Estimates from a network trained on simulations for materials that may not exist (not first-principles results).

## YCo2 on an AlGaN2(0001) substrate
ML-r2SCAN results
energy per unit interface area: 0.1 J/m2

## VP on Si(110), with segregated In
ML-r2SCAN results
energy per unit interface area: 1.5 J/m2

## NiSb2 on a Cd2SeTe(110) substrate
ML-r2SCAN results
energy per unit interface area: 0.7 J/m2

## ErAs on an AlGaN2(000-1) substrate
ML-r2SCAN results
energy per unit interface area: 1.6 J/m2

## NiSi2 on H-terminated diamond(111)
ML-r2SCAN results
energy per unit interface area: 0.2 J/m2

## Yb3Ge5 on a c-BN(001) substrate
ML-r2SCAN results
energy per unit interface area: 4.0 J/m2

## YH2 on an AlGaN2(0001) substrate
ML-r2SCAN results
energy per unit interface area: 0.7 J/m2

## MgRh on an InP(100) substrate
ML-r2SCAN results
energy per unit interface area: -0.2 J/m2